Machine-learning estimates, not calculations

ML-predicted r²SCAN+rVV10 run on trigonal Ti3O (0001)/cubic KBr (110) junction (remark: this method failed a lab check: work of separation) finished: work of separation per unit area = 0.7 J/m^2
ML-predicted r²SCAN+rVV10 run on orthorhombic CrB (111)/orthorhombic BaBr2 (101) junction (remark: this method failed a lab check: work of separation) finished: work of separation per unit area = 0.5 J/m^2
ML-predicted r²SCAN+rVV10 run on Ba (110)–Ta-terminated ε-TaN-structured TaN (0001) interface (remark: this method has passed no lab check, and failed one on pairs that react) finished: interface separation energy = 2.6 J/m^2
ML-predicted r²SCAN+rVV10 run on P6/mmm HfB2(10-11) on Pm-3m ZrRu(100) finished: work of separation per unit area = 4.6 J/m^2
ML-predicted r²SCAN+rVV10 run on cubic PbF2 (111)/post-perovskite CaPtO3 (110) junction finished: work of separation per unit area = 1.2 J/m^2
ML-predicted r²SCAN+rVV10 run on Pnma IrSi(011) on I4/m Ta4N5(100) finished: work of separation per unit area = 2.3 J/m^2
ML-predicted r²SCAN+rVV10 run on Pnma YAlO3(110) on R-3 NiTiO3(0001) finished: work of separation per unit area = 2.2 J/m^2
ML-predicted r²SCAN+rVV10 run on rhombohedral B (01-12)/hexagonal AlN (10-10) junction finished: work of separation per unit area = 2.8 J/m^2
ML-predicted r²SCAN+rVV10 run on tetragonal Zr9S2 (001)/cubic NbO (100) junction finished: work of separation per unit area = 3.7 J/m^2
ML-predicted r²SCAN+rVV10 run on tetragonal WB (001)/cubic TiC (100) junction finished: work of separation per unit area = 4.3 J/m^2
ML-predicted r²SCAN+rVV10 run on Pm-3m LaMg(110) on Pnma LaInO3(110) (remark: this method failed a lab check: work of separation) finished: work of separation per unit area = 2.6 J/m^2
ML-predicted r²SCAN+rVV10 run on tetragonal WSi2 (001)/orthorhombic Ru5Si3 (010) junction finished: work of separation per unit area = 4.2 J/m^2
ML-predicted r²SCAN+rVV10 run on Sr (111)–YVO4 (110) interface (remark: this method failed a lab check: a work of adhesion's change between two substrates) finished: interface separation energy = 1.2 J/m^2
ML-predicted r²SCAN+rVV10 run on Pm-3m Sc3InN(111) on Pm-3m YbIn(111) finished: work of separation per unit area = 2.4 J/m^2
ML-predicted r²SCAN+rVV10 run on SiC (110) (F-43m)/cubic GaSb (110) junction finished: work of separation per unit area = 1.8 J/m^2
ML-predicted r²SCAN+rVV10 run on α-Al (100)/face-centered cubic Ni (100) junction finished: work of separation per unit area = 4.8 J/m^2